ML estimates for materials that may not exist:

| crystal | symmetry | case | theory | result |
|---|---|---|---|---|
| La<sub>4</sub>Co<sub>3</sub>Si<sub>4</sub>Rh<sub>3</sub> | Fmm2 | - | ML-r2SCAN | rms electron group velocity at E<sub>F</sub> 2.46 ×10⁵ m/s |
| Sn<sub>2</sub>TeS<sub>3</sub> | Pnma | - | ML-r2SCAN+rVV10 shifted to the HSE06 gap | n at 589 nm 3.60 |
| monoclinic RbK2TlCl4 (rubidium potassium thallium chloride) | P2/m | - | ML-r2SCAN shifted to the HSE06 gap+SOC | direct absorption coefficient at 589 nm 0.0 per μm |
| C<sub>5</sub>H<sub>16</sub>CdCl<sub>2</sub>O<sub>9</sub>V<sub>2</sub> | P-1 | - | ML-r2SCAN+rVV10 | elastic stiffness constant C<sub>44</sub> 10.3 GPa |
| HfPd<sub>4</sub>Sn<sub>3</sub> | R-3m | - | ML-r2SCAN | predicted band gap including spin-orbit coupling 0.00 eV |
| Au<sub>12</sub>MnAl<sub>6</sub> | R-3 | - | ML-r2SCAN | absorptive part of the interband relative permittivity at 5 eV 4.84 |
| NaPF<sub>6</sub> (sodium hexafluorophosphate) | R-3m | - | ML-r2SCAN+rVV10 | predicted band gap volume deformation potential -3.27 eV |
| Mn<sub>2</sub>GeTi | Fm-3m | - | ML-r2SCAN | absorptive part of the interband relative permittivity at 3 eV 15.1 |
| CdS2O7 | P31m | - | ML-r2SCAN | vibrational free energy F<sub>vib</sub> at T = 298 K 59 meV atom⁻¹ |
| La<sub>2</sub>Mg<sub>3</sub>Sc<sub>13</sub>Pt<sub>2</sub> | Cmm2 | - | ML-r2SCAN | absorptive part of the interband relative permittivity at 1.5 eV 24.8 |
| Al<sub>0.5</sub>In<sub>0.5</sub>P/InP<sub>0.5625</sub>As<sub>0.4375</sub> heterojunction on GaAs(110) | - | - | ML-HSE06+SOC | predicted energy gap of In<sub>0.5</sub>Al<sub>0.5</sub>P 2.16 eV |
| RbMnZrSe<sub>3</sub> | Cmcm | - | ML-r2SCAN | J<sub>s</sub> 0.261 T |
| Ca2BiNO6 | Cmc21 | - | ML-r2SCAN+rVV10 | calculated density 4.86 g/cm³ |
| Mg<sub>2</sub>Rh<sub>4</sub>GaSi | P4/mmm | - | ML-r2SCAN | shear-wave speed c<sub>s</sub> 3.41 km/s |
| HfVBr<sub>6</sub> | P-31m | T = 300 K | ML-r2SCAN+U+rVV10 | median relaxation time τ of the heat carriers 10.6 ps |
| GdCu3 | P63/mmc | - | ML-r2SCAN | interband ε<sub>2</sub> averaged over 800–2500 nm 46.4 |